Crystal & Symmetry & Case & Method & VBM depth below vacuum [eV] \\
\hline
ZrHg₂F₇(001) surface & C2/c & - & ML-r2SCAN+rVV10 & 7.83 \\
ordered Sn₀.₂₅Ge₀.₂₅Si₀.₅(010) surface & I2₁2₁2₁ & - & ML-DFT (r2SCAN) & 4.93 \\
YRb₅O₄(100) surface & Pbca & - & ML-DFT (r2SCAN) & 1.99 \\
ordered Al₀.₈Ga₀.₂N(10-3) surface & P2₁ & - & ML-DFT (r2SCAN) & 5.84 \\
InPO₄(-111) surface & P-1 & - & ML-DFT (r2SCAN) & 7.75 \\
Cs2MgGe4 & Imm2 & (100) surface & ML-DFT (r2SCAN) & 2.78 \\
SrZnO2 & P3121 & (10-12) surface & ML-DFT (r2SCAN) & 4.36 \\
Hg2CdZnS4 & I-4 & (101) surface & ML-r2SCAN+rVV10 & 6.02 \\
Al₂HgSe₄(102) surface & I-4 & - & ML-DFT (r2SCAN) & 6.00 \\
Hf6S2N6O & I-4m2 & (118) surface & ML-r2SCAN+rVV10 & 5.27 \\
Zn₄CaSe₅(210) surface & I-4 & - & ML-r2SCAN+rVV10 & 5.85 \\
NbCrCa₂N₄(201) surface & P2/m & - & ML-DFT (r2SCAN) & 2.87 \\
CoGaO3 & R-3 & (31-42) surface & ML-DFT (r2SCAN) & 5.94 \\
POF₃(100) surface & P2₁/c & - & ML-r2SCAN+rVV10 & 9.44 \\
U₂Sr₄Ba₃As₂O₁₀(1-10) surface & P1 & - & ML-DFT (r2SCAN) & 2.67 \\
Cu₂Ga₄TeAsSe₂S₂(011) surface & P-1 & - & ML-DFT (r2SCAN) & 5.29 \\